Estimates from a network trained on simulations for known or invented materials (not simulated directly):

Task: estimate the ML-r2SCAN+rVV10 result for a neutral Se-site vacancy (V(Se)) in ScInSe₃ (R3m) (Se-rich).
Answer: formation enthalpy 1.95 eV

Q: What does ML-revTPSS give for BaCaPd₂Zn₂ (P3̄m1)?
A: The predicted energy band gap is 0.00 eV.

Q: What does ML-r2SCAN+rVV10 with HSE06 band edges give for P-3m1 CaO2H2(0001) on P63/mmc LaSeF(10-12)?
A: The valence-band edge of CaO₂H₂ above that of LaSeF is -2.63 eV.

Q: What does ML-r²SCAN give for Sc₃PtGaIn₃ (P6̄)?
A: The formation energy per atom is -0.77 eV per atom.

Q: What does ML-r²SCAN give for BaLaCuTe₃ (Pnma)?
A: The static relative permittivity is 15.1.

Task: estimate the ML-HSE06+SOC result for the interface of Si₀.₆₈₇₅Ge₀.₂₁₈₇₅Sn₀.₀₉₃₇₅ with Ge₀.₆₂₅Si₀.₃₇₅ grown on In₀.₁₈₇₅Al₀.₈₁₂₅As(001) (remark: this method failed a lab check).
Answer: valence-band edge of Si₀.₆₈₇₅Ge₀.₂₁₈₇₅Sn₀.₀₉₃₇₅ above that of Si₀.₃₇₅Ge₀.₆₂₅ -0.13 eV

Q: What does ML-r2SCAN+U give for YNiO₃ (R3̄c)?
A: The average linear thermal expansivity at T = 300 K is 9.4 ppm/°C.

Task: estimate the ML-r2SCAN with HSE06 band edges result for Cl replacing S (Cl(S)) in AgYS₂ (R3̄m) (in the growth that favours it most) (remark: further charges may be stable).
Answer: formation energy with the Fermi level at midgap 1.01 eV

Task: estimate the ML-r2SCAN+rVV10 result for RaAl₂O₄ (P6₃).
Answer: predicted energy band gap 4.49 eV

Task: estimate the ML-r2SCAN+rVV10 result for a-Ga₀.₂₁Ge₀.₅₆Se₀.₂₃ (remark: a learned potential made the glass).
Answer: material density 5.11 g/cm3

Q: What does ML-r²SCAN give for IrPt₃Cu₂ (P4/mmm)?
A: The predicted energy band gap is 0.00 eV.

Q: What does ML-HSE06 give for F replacing O (F(O)) in Ba₂ScTaO₆ (Fm3̄m) (remark: further charges may be stable)?
A: The (+1/0) CTL above the VBM is 4.63 eV.

Q: What does an ML model of a dielectric-dependent hybrid+SOC give for the interface of Ca₀.₅Ba₀.₅TiO₃ with LaSc₀.₇₅Al₀.₂₅O₃ grown on AgTaO₃(001) (remark: this method failed a lab check)?
A: The valence-band edge of Ba₀.₅Ca₀.₅TiO₃ above that of LaAl₀.₂₅Sc₀.₇₅O₃ is 0.13 eV.

Task: estimate the ML-HSE06 result for a-Si₀.₈₂Mg₀.₁₈O₁.₈₂ (remark: a learned potential made the glass).
Answer: predicted gap with tail states 5.70 eV

Q: What does ML-r²SCAN give for U₄CuSe₂S (P2/m)?
A: The formation energy per atom is -1.14 eV per atom.

Task: estimate the ML-r²SCAN result for iridium in molybdenum at 800 K.
Answer: free energy of grain boundary segregation -1.25 eV

Task: estimate the ML-r2SCAN with HSE06 band edges result for F replacing O (F(O)) in Mg₆TiO₈ (Fm3̄m) (remark: further charges may be stable).
Answer: (+1/0) CTL above the VBM 4.54 eV

Task: estimate the ML-r2SCAN+rVV10 result for Fd-3m ZnAl2S4(110) on Fd-3m ZnGa2O4(110) (remark: this method failed a lab check).
Answer: W_sep 1.59 J/m²

Task: estimate the ML-r2SCAN+rVV10 result for a-Hf₀.₅₇Si₀.₂₈Y₀.₁₅O₁.₉₂₅ (remark: a learned potential made the glass).
Answer: energy of formation from the elements -3.52 eV per atom

Q: What does ML-r2SCAN+rVV10 give for P4/nmm PrSF(001) on P4/nmm AgLaOS(001) (remark: this method failed a lab check)?
A: The W_sep is 0.91 J/m².

Task: estimate the ML-HSE06 result for Sr₃PdGa₁₀O₂₀ (C2/m).
Answer: predicted energy band gap 3.75 eV

Q: What does ML-r²SCAN give for ZnV₂Se₄ (I4₁/amd)?
A: The Drude plasma frequency is 0.60 eV.

Task: estimate the ML-r2SCAN with HSE06's shift result for a-HfZrWOxNy (Hf:Zr:W = 52:26:22, O:N = 59:41) (remark: a learned potential made the glass; this method failed a lab check).
Answer: predicted Eg (Tauc) 3.11 eV

Task: estimate the ML-r²SCAN result for CaNb₂O₃(PO₄)₂ (C2/c) (at 300 K).
Answer: isotopically pure lattice thermal conductivity 2.81 W/(m K)